Compound & Symmetry & Case & Functional & Remark & Result \\
\hline
In₀.₂₅Al₀.₄₃₇₅Ga₀.₃₁₂₅N/In₀.₀₆₂₅Al₀.₂₅Ga₀.₆₈₇₅N interface grown on GaN(10−10) & - & - & ML-HSE06 with spin–orbit coupling & this method failed a lab check & hole barrier from the first layer into the second 0.03 eV \\
monoclinic HfNb₇O₂₇P₇Ta₇ & P2₁/c & - & ML-r²SCAN & - & electronic permittivity 8.1 \\
amorphous SiO2 on Ge7Sn & - & - & ML-r²SCAN with hybrid band edges & a learned potential made the glass; this method failed a lab check & electron barrier 4.55 eV \\
Fe6PoO12 & R-3 & - & ML-r²SCAN & - & bulk modulus 190 GPa \\
Al₀.₈₁₂₅Ga₀.₁₈₇₅As/AlAs₀.₅P₀.₅ interface grown on GaAs(001) & - & - & ML-HSE06 with spin–orbit coupling & this method failed a lab check & electron barrier from the first layer into the second -0.34 eV \\
barium titanate/lanthanum scandate interface grown on PrScO₃(001) & - & - & an ML model of a dielectric-dependent hybrid with spin–orbit coupling & this method failed a lab check & hole barrier from the first layer into the second 0.34 eV \\
orthorhombic GaO₁₂Ru₃Se₄ & Fmmm & - & ML-r²SCAN & - & bulk modulus 92 GPa \\
crystalline Hf₃YC₄/a-Al₂O₃ stack & - & - & ML-r²SCAN & a learned potential made the glass & unrelaxed work of separation 3.58 J/m² \\
yttrium monosilicide deposited on diamond(001) & - & - & ML-r²SCAN & - & interface energy 3.69 J/m² \\
NiSb3O6 & Pbam & - & ML-r²SCAN+U & - & mean electron effective mass 1.37 electron masses \\
monoclinic PPd₈Ru₂ & C2 & - & ML-r²SCAN & - & formation energy -0.09 eV per atom \\
orthorhombic Lu₂O₅Sr₂ & Ima2 & (010)-oriented surface & ML-r²SCAN+rVV10 & - & ionization potential 5.33 eV \\
Mg2ZnTe3 & Cc & Zn vacancy, in the growth that favours it most & ML-r²SCAN+rVV10 with HSE06 band edges & further charges may be stable & formation energy with Fermi level in mid gap 1.01 eV \\
amorphous HfAlOxNy (Hf:Al = 90:10, O:N = 65:35) & - & - & ML-r²SCAN+rVV10 & a learned potential made the glass & Young's modulus 165 GPa \\
AlAg2BiO2Se2 & R3m & - & ML-r²SCAN & - & hole mass 0.71 m_e \\
amorphous Ta₀.₇₆Si₀.₁₆Y₀.₀₈O₂.₃₄ & - & - & ML-r²SCAN with HSE06's shift & a learned potential made the glass; this method failed a lab check & estimated Tauc gap 4.80 eV \\
orthorhombic CdF₅K₂Rb & Immm & (001)-oriented surface & ML-r²SCAN & - & surface energy 0.31 J/m² \\
aluminum nitride (11−20)/Cu₃Au(111) interface & - & - & ML-r²SCAN+rVV10 with HSE06 band edges & - & electron barrier 3.10 eV \\
monoclinic F₄NiSr & C2/c & (101)-oriented surface & ML-r²SCAN+U & - & ionization potential 7.09 eV \\
TiIn2 & I41/amd & (001) surface & ML-r²SCAN & - & surface energy 0.93 J/m² \\
cubic As₄Ce₃ & I-43d & (100)-oriented surface & ML-r²SCAN+rVV10 & - & surface energy 1.18 J/m² \\
β-Al₁.₅In₀.₅O₃/β-Al₁.₅Ga₀.₅O₃ interface grown on β-Al₀.₂₅Ga₁.₇₅O₃(010) & - & - & an ML model of a dielectric-dependent hybrid with spin–orbit coupling & this method failed a lab check & electron barrier from the first layer into the second 0.71 eV \\
Er₅Si₃ deposited on zinc sulfide (001) & - & - & ML-r²SCAN with HSE06 band edges & this method failed a lab check; 4f levels left out & electron barrier 0.75 eV \\
cubic TaTe & Fm-3m & Vac_Te migration, ion charge: -2, path: the easiest & ML-r²SCAN+rVV10 on a learned potential's paths & - & migration barrier 1.33 eV \\
tetragonal Be₂CGeN₄ & I-4 & neutral N vacancy defect, N-rich & ML-r²SCAN & - & formation energy 3.61 eV \\
orthorhombic Mg₂STe₂Zn & Cmc2₁ & - & ML-r²SCAN+rVV10 & - & formation energy -1.04 eV per atom \\
orthorhombic ClF₃Li₂ & Cmc2₁ & - & ML-HSE06+D3 & - & estimated band gap 4.44 eV \\
Ti₂AlN deposited on germanium(001) & - & - & ML-r²SCAN & - & interface energy -0.28 J/m² \\
amorphous La₀.₅₈Nb₀.₄₂O₁.₉₂ & - & - & ML-r²SCAN+rVV10 & a learned potential made the glass & formation energy -3.42 eV/atom \\
I4/mmm SrO2(001) on Pbam Bi2Al4O9(100) & - & - & ML-r²SCAN+rVV10 & this method failed a lab check & work of separation 0.30 J/m² \\
monoclinic AsK₅S₂Se₆V₂ & C2/m & neutral As vacancy defect, As-rich & ML-r²SCAN+rVV10 & - & formation energy 1.73 eV \\
orthorhombic F₃₁Ga₂In₁₀K₃ & Pccn & (001)-oriented surface & ML-r²SCAN+rVV10 & - & surface energy 0.40 J/m² \\